Rough figures, taken from calculations and perturbed at random

Compound & Space group & Case & Functional & Binding energy at E_F = the valence band's top [eV] \\
\hline
wurtzite GaN & P63mc & As_N-Ga_i complex & approximate HSE06 & 0.43 \\